BaYO(BO3) (space group C2/m) by ML-r²SCAN => estimated minimum direct band gap 4.60 eV
N₂S₃Sr₆ (space group R-3c) by ML-r²SCAN => estimated minimum direct band gap 1.73 eV